Surrogate-model predictions

Crystal, Theory, Separation work [J/m^2]
Pm-3m RbAu(110)/Ia-3 La2O3(110), ML-r2SCAN+rVV10, 0.91